Q: What does ML-HSE06 hybrid DFT give for TlCo2Te4 in Fd-3m, cubic?
A: The estimated band gap is 0.0 eV.

Q: What does ML-r2SCAN+rVV10 give for AgB15As16 in R-3c, rhombohedral?
A: The energy of formation is 0.0 eV per atom.